Machine-learning estimates, not calculations

compound; method; work per unit area to separate the interface into two free surfaces [J/m²]
P6/mmm HfB2(10-11) on P-3m1 Ag2F(01-11); ML-r2SCAN+rVV10; 2.38
monoclinic ScAl₃N₄ (010) [wurtzite (11-20)] on orthorhombic SrZnO₂ (001); ML-r2SCAN+rVV10; 1.63
Pm-3n Nb3Sn(111) on Pm-3m Ba3SnO(111); ML-r2SCAN+rVV10; 2.04
tetragonal Li₂CN₂ (101) on monoclinic MgV₂O₆ (001); ML-r2SCAN+rVV10; 0.86